Rough figures, taken from calculations and perturbed at random

At the approximate HSE level, a phosphorus–oxygen defect pair (P_Si–Oᵢ) in 4H-carborundum shows an ε(+/−) − Ev of 2.25 eV.